Task: estimate the ML-r2SCAN+rVV10 result for Ba6RhP2Cl3 [C2/m].
Answer: cohesive energy per atom 4.30 eV per atom

Q: What does ML-r2SCAN+rVV10 give for Ag3GaPtO5 [I4mm]?
A: The cohesive energy per atom is 4.04 eV per atom.

Q: What does ML-r2SCAN meta-GGA give for Mn5Ru [Amm2]?
A: The cohesive energy per atom is 3.80 eV per atom.

Q: What does ML-r2SCAN meta-GGA give for Si2TiIn [Pmma]?
A: The cohesive energy per atom is 4.37 eV per atom.

Q: What does ML-r2SCAN meta-GGA give for La2Pt3Si [P63/mmc]?
A: The cohesive energy per atom is 6.09 eV per atom.

Task: estimate the ML-r2SCAN meta-GGA result for Ag4BiOF8 [P-6].
Answer: cohesive energy per atom 3.19 eV per atom

Task: estimate the ML-r2SCAN meta-GGA result for Ru2Rh3 [C2/m].
Answer: cohesive energy per atom 5.78 eV per atom

Task: estimate the ML-r2SCAN meta-GGA result for WRe2In [P-6m2].
Answer: cohesive energy per atom 6.22 eV per atom

Task: estimate the ML-r2SCAN meta-GGA result for Br2CuGa2 [C2/m].
Answer: cohesive energy per atom 2.88 eV per atom

Task: estimate the ML-r2SCAN meta-GGA result for CaZn4O5 [I4/m].
Answer: cohesive energy per atom 4.08 eV per atom

Q: What does ML-r2SCAN meta-GGA give for Hf2TaV5N7 [R3]?
A: The cohesive energy per atom is 6.55 eV per atom.

Q: What does ML-r2SCAN meta-GGA give for NbOsZn [P63/mmc]?
A: The cohesive energy per atom is 5.52 eV per atom.

Task: estimate the ML-r2SCAN meta-GGA result for Ti6MnNb3Si2 [Pmmm].
Answer: cohesive energy per atom 5.34 eV per atom

Task: estimate the ML-r2SCAN meta-GGA result for LaCo4Sn12 [Im-3].
Answer: cohesive energy per atom 3.69 eV per atom

Q: What does ML-r2SCAN meta-GGA give for PdRuPt2 [P4/mmm]?
A: The cohesive energy per atom is 5.48 eV per atom.

Task: estimate the ML-r2SCAN meta-GGA result for BaLi3HfWN13 [P2_1/m].
Answer: cohesive energy per atom 4.89 eV per atom